a-Sn0.43Ga0.36Nb0.21O1.93
functional: ML-r²SCAN+rVV10
remark: a learned potential made the glass
density (d): 5.73 g/cm3

trigonal Ra2LuNbO6 (P-3m1)
functional: ML-PBE0
remark: without LO-TO splitting
highest optical phonon frequency at Γ: 800 cm^-1

amorphous Fe oxynitride with 42% N
functional: ML-r²SCAN+rVV10
remark: a learned potential made the glass
formation energy: -0.95 eV/atom

Pna21 MgSiN2(010) on R-3m B6O(01-12)
functional: ML-r²SCAN+rVV10
remark: this method failed a lab check
ideal work of separation: 3.79 J/m^2

cubic In3AlAs4 (P-43m), N_As defect
functional: ML-r²SCAN+rVV10 with HSE06 band edges
remark: further charges may be stable
(0/−1) defect level above the top of the valence band: 1.22 eV

a-Sb0.52Te0.4Ge0.08
functional: ML-r²SCAN with HSE06's shift
remark: a learned potential made the glass; this method failed a lab check
predicted optical band gap (Tauc): 0.37 eV

tetragonal Ba9Hf9Sc3Mn25Nb2 (P4/mmm)
functional: ML-r2SCAN
ħω_p: 1.84 eV

CaAl2S4 (Cccm), neutral S vacancy, S-rich
functional: ML-r2SCAN
ΔEf: 3.93 eV

β-(In0.25Ga0.75)2O3/β-(Al0.375Ga0.625)2O3 heterostructure, pseudomorphic on β-AlIn0.5Ga0.5O3(−201)
functional: an ML model of a dielectric-dependent hybrid+SOC
remark: this method failed a lab check
band offset CBM(second layer) − CBM(first layer): 0.63 eV

amorphous Sn51Zn31In18 oxide
functional: ML-r2SCAN
remark: a learned potential made the glass
dielectric constant κ (static): 15.0

ThSb2 (P4/nmm)
functional: ML-r²SCAN+rVV10
predicted energy band gap: 0.00 eV

rhombohedral SnSb2O6 (R3m)
functional: ML-r2SCAN
electron effective mass m*: 0.66 m_0

monoclinic RhSbP (P21/c), Te_P defect, in the growth that favours it most
functional: ML-r²SCAN with HSE06 band edges
remark: further charges may be stable
formation energy (EF = Eg/2): 0.57 eV

trigonal Mg2TeSe (P3m1), F_Se defect
functional: ML-r²SCAN+rVV10 with HSE06 band edges
remark: further charges may be stable
(0/−1) defect level above the top of the valence band: 2.30 eV

crystalline Zr in contact with a-HfSiO4
functional: ML-r2SCAN
remark: a learned potential made the glass; this method failed a lab check
eWF: 3.91 eV

rhombohedral Mg2FeAl3O8 (R-3m)
functional: ML-r²SCAN+U
remark: without LO-TO splitting
highest optical phonon frequency at Γ: 745 cm^-1